Surrogate-model predictions

Within ML-estimated DFT (r2SCAN), S migration by the interstitial mechanism in ZrO2 (space group P42/nmc) (tetragonal, charge 0) is found to have a migration barrier of 0.94 eV.

Within ML-estimated DFT (r2SCAN), O migration by the interstitial mechanism in SiC (space group F-43m) (3C, charge -2) is found to have a migration barrier of 2.51 eV.

As migration by the interstitial mechanism in Al2O3 (space group C2/m) (θ-phase, charge +1) was studied in ML-predicted DFT (r2SCAN), where its migration barrier equals 0.43 eV.

Within ML-DFT (r2SCAN), vacancy-assisted diffusion of substitutional niobium on beryllium sites in beryllia (BeO) (space group #186) (wurtzite, q = -2) is found to have a migration barrier of 2.4 eV.